Approximate values from a learned model for real and hypothetical materials (not calculations):

Within an ML model of the study of a defect (r2SCAN+rVV10, against HSE06's band edges), an interstitial H atom in gold tantalum telluride Au3TaTe4 (space group P-43m) (remark: further charges may be stable) is found to have a mid-gap defect formation energy in the most favourable chemical-potential limit of 1.4 eV.
Within ML-r2SCAN with HSE06 band edges, an O atom occupying a N lattice site in Sr2Ge5N8 (space group Pmn21) (defect formation energy minimized over growth conditions) (remark: further charges may be stable) is found to have a formation energy for E_F in the middle of the band gap of 0.6 eV.
A Nb vacancy defect in lithium niobium oxide Li3Nb7O19 (space group P63/m) (defect formation energy minimized over growth conditions) was studied in ML-r2SCAN with HSE06 band edges (remark: further charges may be stable), where its formation energy for E_F in the middle of the band gap equals 5.3 eV.
Within ML-r2SCAN with HSE06 band edges, a Ni atom occupying an Al lattice site in copper aluminum oxide CuAlO2 (space group P63/mmc) (defect formation energy minimized over growth conditions) (remark: further charges may be stable) is found to have a formation energy for E_F in the middle of the band gap of 0.2 eV.
Within ML-r2SCAN with HSE06 band edges, Cd on Ga's site in GaAl4P5 (space group Imm2) (in the growth that favours it most) (remark: further charges may be stable) is found to have a formation energy for E_F in the middle of the band gap of 0.7 eV.
Sn vacancy in Ag2CdSnTe3O (space group Cm) (in the growth that favours it most) was studied in ML-r2SCAN+rVV10 with HSE06 band edges (remark: further charges may be stable), where its formation energy for E_F in the middle of the band gap equals 2.1 eV.
A Sc atom occupying a Hf lattice site in ferroelectric orthorhombic HfO2 (defect formation energy minimized over growth conditions) was studied in ML-r2SCAN with HSE06 band edges (remark: further charges may be stable), where its formation energy for E_F in the middle of the band gap equals -0.4 eV.
Within an ML model of the study of a defect (r2SCAN, against HSE06's band edges), a N atom occupying a Ge lattice site in Ag2CdGeS4 (space group Pna21) (remark: further charges may be stable) is found to have a mid-gap defect formation energy in the most favourable chemical-potential limit of 3.6 eV.